# A fitted model's guesses for known or invented materials (not calculations)

We ran ML-r2SCAN+rVV10 on P6/mmm NbB2(10-11) on C2/m As2Te3(001) (remark: this method failed a lab check) and found that its work of separation per unit area is 1.08 J/m^2. When I4/mmm In(110) on R-3m Bi2Te2Se(0001) is calculated with ML-r2SCAN+rVV10 with HSE06 band edges (remark: this method failed a lab check), the n-type barrier height is -0.81 eV. We ran ML-r2SCAN on Ba2RbAl6Si4 (R-3m, No. 166) and found that its plasma frequency is 3.00 eV. We ran ML-r2SCAN on the V4InAlN2(10-12) surface (P-6m2, No. 187) and found that its γ_surf is 1.73 J/m^2. We ran ML-RPBE on the SrZn(110) surface (Cmcm, No. 63) and found that its E_ad of H using RPBE is -0.28 eV. When Y3Al2Ir3 (Cmcm, No. 63) is calculated with ML-r2SCAN, the plasma frequency is 2.84 eV. When the (212) surface of Au13Ge2 (P-1) is calculated with ML-r2SCAN+rVV10, the E_vac − E_F is 5.07 eV. When the β-Ga1.25Al0.75O3/β-AlGaO3 heterojunction, coherently strained to (−201)-oriented β-Al0.5Ga1.5O3 is calculated with an ML model of a dielectric-dependent hybrid with spin–orbit coupling (remark: this method failed a lab check), the valence band offset ΔE_v (positive if lower in β-AlGaO3) is 0.08 eV. We ran ML-r2SCAN on Ag3Si in contact with amorphous Al2O3 (remark: a learned potential made the glass; this method failed a lab check) and found that its WF_eff is 4.12 eV. When the Ti5Zn2In(114) surface (I4/mmm, No. 139) is calculated with ML-r2SCAN, the E_vac − E_F is 4.27 eV. We ran ML-r2SCAN+rVV10 with HSE06 band edges on hexagonal VB2(10-11) on HfO2(210) (Pca21) (remark: this method failed a lab check) and found that its n-type barrier height is 2.28 eV. We ran ML-HSE06 on LiBe2AlTeO3 (Pbcn, No. 60) and found that its predicted band-gap energy is 3.89 eV. We ran ML-r2SCAN on the (101) surface of Lu12Ti11PO41N (Cm) and found that its γ_surf is 1.07 J/m^2. We ran ML-RPBE on the Ba2AuZn2(10-1) surface (C2/m, No. 12) and found that its E_ad of Cl using RPBE is -2.44 eV. When a-La2O3-Ta2O5-TiO2 (molar ratio 42.3:37.8:19.8) is calculated with ML-r2SCAN with HSE06's shift (remark: a learned potential made the glass; this method failed a lab check), the predicted Tauc-plot optical bandgap is 4.80 eV. We ran ML-r2SCAN on Be2Mg2Sb2Se (P1, No. 1) and found that its predicted band-gap energy is 1.35 eV. When BiInSe3 (Ama2, No. 40) is calculated with ML-HSE06, the predicted band-gap energy is 1.60 eV. When Be diffusion via vacancies in Be8SiC5 (P-4m2, No. 115) (path: the easiest) is calculated with ML-HSE06 on a learned potential's paths, the migration barrier is 1.05 eV. We ran ML-r2SCAN on the CrO3(11-20) surface (R3c, No. 161) (from the bulk band edges) and found that its VBM depth below vacuum is 8.99 eV. We ran ML-HSE06 on Ca2TiO4 (Pnma, No. 62) and found that its high-frequency dielectric constant is 3.09. We ran ML-r2SCAN+rVV10 on the Y2Ge2O7(021) surface (P21/c, No. 14) and found that its γ_surf is 1.30 J/m^2. When Pr7Te2MoPt3 (I4/mmm) is calculated with ML-r2SCAN (remark: without LO-TO splitting), the top zone-centre optical mode is 169 1/cm. When Nb2VSbO10 (P4, No. 75) is calculated with ML-r2SCAN+U, the predicted band-gap energy is 2.16 eV. We ran ML-r2SCAN on La5Bi2Sb3Pb5 (I4mm) and found that its predicted band-gap energy is 0.00 eV.